# Estimates from a network trained on simulations for real and hypothetical materials (not calculations)

formula  symmetry  case  functional  result
monoclinic iron indium iridium sulfide FeInIrS₅  Cc  -  ML-r2SCAN+rVV10  isotopically pure average lattice thermal conductivity at 300 K (r2SCAN, BTE) 6.6 W/(m·K)
rhombohedral Dy₄Ge₃S₁₂  R3c  at 300 K  ML-r2SCAN meta-GGA  isotopically pure κph 0.49 W/(m·K)
trigonal SF₆  P-3m1  -  ML-r2SCAN meta-GGA  isotopically pure average lattice thermal conductivity at 300 K (r2SCAN, BTE) 1.50 W/(m·K)
TeV2O4  Fd-3m  at 300 K  ML-r2SCAN+U  isotopically pure κph 4.6 W/(m·K)
rhombohedral beryllium nitride Be₃N₂  R-3c  at 300 K  ML-r2SCAN meta-GGA  isotopically pure κph 46 W/(m·K)
orthorhombic Sm₄Ho₂NpS₈O₄  Pmc2₁  at 300 K  ML-r2SCAN meta-GGA  isotopically pure κph 1.97 W/(m·K)
tetragonal calcium lead telluride CaPbTe₂  I4₁/amd  at 300 K  ML-r2SCAN meta-GGA  isotopically pure κph 2.00 W/(m·K)
trigonal potassium manganese neptunium oxide KMnNpO₆  P312  temperature: 300  ML-r2SCAN meta-GGA  isotopically pure average lattice thermal conductivity at 300 K (r2SCAN, BTE) 3.9 W/(m·K)